Machine-learning estimates, not calculations

{"formula": "monoclinic HfO2", "sg": "P21/c", "case": "Y on Hf's site next to interstitial Ni", "xc": "estimated HSE", "remark": "shallow levels aren't counted", "(+/2+) CTL above the VBM [eV]": 1.31}
{"formula": "baddeleyite (zirconium oxide)", "case": "O_i-F_i", "xc": "surrogate HSE", "remark": "shallow levels aren't counted", "(3-/-) CTL above the VBM [eV]": 2.6}
{"formula": "beta-gallia", "sg": "#12", "case": "Ni_i-Ge_Ga", "xc": "ML-estimated HSE", "remark": "shallow levels aren't counted", "(2+/3+) CTL above the VBM [eV]": 2.08}
{"formula": "ZrSiO4", "sg": "I41/amd", "case": "Nb on Zr's site next to W on Zr's site", "xc": "ML-estimated HSE", "remark": "shallow levels aren't counted", "(0/+) CTL above the VBM [eV]": 3.91}
{"formula": "gallium monoarsenide", "case": "Ti_Ga-Mg_Ga", "xc": "surrogate HSE", "remark": "shallow levels aren't counted", "(-/0) CTL above the VBM [eV]": 0.98}
{"formula": "zinc-blende boron nitride", "case": "Sn_B-Lu_B", "xc": "ML-estimated HSE", "remark": "shallow levels aren't counted", "(-/+) CTL above the VBM [eV]": 4.95}
{"formula": "fluorite calcium difluoride", "case": "V_Ca-Al_Ca", "xc": "ML-predicted HSE", "remark": "shallow levels aren't counted", "(3-/-) CTL above the VBM [eV]": 9.26}
{"formula": "4H-carborundum", "case": "S_C-N_Si", "xc": "ML-predicted HSE", "remark": "shallow levels aren't counted", "(2+/3+) CTL above the VBM [eV]": 0.24}
{"formula": "wurtzite AlN", "sg": "P63mc", "case": "As on Al's site next to interstitial Ni", "xc": "estimated HSE", "remark": "shallow levels aren't counted", "(0/+) CTL above the VBM [eV]": 3.03}
{"formula": "gallium mononitride", "case": "Y_Ga-Fe_Ga", "xc": "estimated HSE", "remark": "shallow levels aren't counted", "(0/+) CTL above the VBM [eV]": 0.06}
{"formula": "corundum (aluminium oxide)", "case": "Ni_i-H_i", "xc": "ML-HSE", "remark": "shallow levels aren't counted", "(2+/3+) CTL above the VBM [eV]": 2.45}
{"formula": "low quartz (silicon(IV) oxide)", "case": "V_O-Be_Si", "xc": "surrogate HSE", "remark": "shallow levels aren't counted", "(-/0) CTL above the VBM [eV]": 4.52}
{"formula": "ceria (cerium(IV) oxide)", "sg": "#225", "case": "Ga_Ce-As_O", "xc": "ML-predicted HSE", "remark": "shallow levels aren't counted", "(2-/0) CTL above the VBM [eV]": 2.28}
{"formula": "antiferrodistortive strontium titanium oxide", "case": "Zn_Ti-In_Ti", "xc": "ML-HSE", "remark": "shallow levels aren't counted", "(3-/-) CTL above the VBM [eV]": 0.88}
{"formula": "2H-MoS2", "sg": "P63/mmc", "case": "As on S's site next to Nb on Mo's site", "xc": "ML-HSE", "remark": "shallow levels aren't counted", "(2-/-) CTL above the VBM [eV]": 0.95}
{"formula": "wurtzite ZnO", "sg": "P63mc", "case": "Y on Zn's site next to interstitial N", "xc": "surrogate HSE", "remark": "shallow levels aren't counted", "(0/+) CTL above the VBM [eV]": 1.07}
{"formula": "rutile titanium(IV) oxide", "sg": "#136", "case": "C_O-Ba_Ti", "xc": "ML-estimated HSE", "remark": "shallow levels aren't counted", "(4+/6+) CTL above the VBM [eV]": 0.71}
{"formula": "diamond cubic Si", "sg": "Fd-3m", "case": "interstitial C next to interstitial Cl", "xc": "ML-predicted HSE", "remark": "shallow levels aren't counted", "(-/0) CTL above the VBM [eV]": 0.99}
{"formula": "hafnium zirconate", "sg": "#7", "case": "V_Zr-Ta_Zr, ordered alloy", "xc": "ML-predicted HSE", "remark": "shallow levels aren't counted", "(-/0) CTL above the VBM [eV]": 1.71}
{"formula": "cubic yttrium(III) oxide", "case": "Si_Y-Cl_O", "xc": "ML-estimated HSE", "remark": "shallow levels aren't counted", "(2-/-) CTL above the VBM [eV]": 5.08}
{"formula": "rhombohedral lanthanum aluminum oxide", "case": "V_Al-Ta_Al", "xc": "ML-HSE", "remark": "shallow levels aren't counted", "(2+/3+) CTL above the VBM [eV]": 0.36}
{"formula": "cubic indium sesquioxide", "case": "N_i-Ag_In", "xc": "surrogate HSE", "remark": "shallow levels aren't counted", "(0/+) CTL above the VBM [eV]": 1.58}
{"formula": "indium monophosphide", "case": "C_In-B_In", "xc": "ML-estimated HSE", "remark": "shallow levels aren't counted", "(-/+) CTL above the VBM [eV]": 1.29}